Surrogate-model predictions for real and hypothetical materials

monoclinic NaAuBr4 (P21/c), at 300 kelvin by ML-r2SCAN+rVV10 -> phonon thermal conductivity of the isotopically pure crystal 0.55 W/mK